compound & symmetry & case & theory & work function [eV] \\
\hline
IrCoB & Fmmm & (011) surface & ML-DFT-r2SCAN & 4.82 \\